Estimated by a model fitted to DFT

Crystal, Space group, Case, Functional, Remark, Result
polar orthorhombic HfO2, Pca21, complex of Mn on the Hf sublattice and substitutional Te on the O site at nearest-neighbour separation, estimated HSE06, -, association energy for Mn_Hf(-3) + Te_O(0) → Mn_Hf–Te_O(-3) 1.1 eV
wurtzite GaN, P63mc, Ti on Ga's site next to Ti on Ga's site, ML-estimated HSE06, -, energy released by the reaction Ti_Ga(+1) + Ti_Ga(+1) → Ti_Ga–Ti_Ga(+2) -0.4 eV
4H-SiC, -, 1NN complex of Sn at a site normally held by Si with Ga substituting for C, ML-HSE06, -, binding energy evaluated at the valence band's top 0.2 eV
α-Al2O3, -, Be on Al's site next to La on Al's site, ML-HSE06, -, binding energy of the complex formed via Be_Al(+1) + La_Al(0) → Be_Al–La_Al(+1) 1.33 eV
zinc-blende ZnS, -, Sb_Zn + V_Zn complex in charge state +1, estimated HSE06, -, energy barrier for diffusion (excluding formation) 1.89 eV
ZrO2, P21/c, "Sb_int in the +3 charge state, monoclinic", ML-r2SCAN, -, energy barrier for diffusion (excluding formation) 2.22 eV
β-Ga2O3, -, Ni interstitial in charge state 0, estimated r2SCAN, -, migration energy 0.33 eV
2H-AlN, -, Ti on the Al site beside Cd replacing an Al atom, ML-estimated HSE06, -, energy gain upon Cd_Al(-1) + Ti_Al(+1) → Cd_Al–Ti_Al(0) 0.7 eV
hexagonal BN, -, first-neighbour pair formed by a single Ge atom replacing B and the C-on-B substitution, estimated HSE06, -, binding energy of the neutral pair 1.81 eV
diamond cubic Si, -, nearest-neighbour pair of Ag substituting for Si and one Sn atom in place of a host Si atom, surrogate HSE06, -, fixed-charge binding energy for Ag_Si(-1) + Sn_Si(0) → Ag_Si–Sn_Si(-1) 0.31 eV
germanium, -, 1NN complex of Ag occupying one Ge site with interstitial O, ML-estimated HSE06, -, association energy for Ag_Ge(0) + O_i(0) → Ag_Ge–O_i(0) 0.41 eV
zinc-blende InP, -, Ga_P-Ge_In complex, surrogate HSE06, -, binding energy at E_F = the valence band's top 0.01 eV
BeO, P63mc, "diffusing Cr interstitials [+3], wurtzite", estimated HSE06, -, migration energy 2.06 eV
zinc-blende GaAs, F-43m, "Si_Ga substitution paired with an extra, interstitial oxygen atom", ML-estimated HSE06, -, charge-neutral pair binding energy 0.32 eV
zinc-blende GaP, F-43m, Be_Ga-O_P pair, ML-HSE06, -, binding energy of the pair in charge state 0 0.91 eV
wurtzite ZnO, P63mc, H interstitial adjacent to one Ge atom in place of a host Zn atom, ML-predicted HSE06, shallow levels aren't counted, E(+3/+1) − E_VBM 1.65 eV